ML estimates for materials that may not exist (not calculations).

We ran ML-r2SCAN meta-GGA on W4AuC2Bi [P-6m2] and found that its formation energy with SOC is 0.14 eV atom⁻¹.